BaMg3In4 (P4/mmm) was studied in ML-r²SCAN, where its plasma frequency ω_p equals 5.27 eV.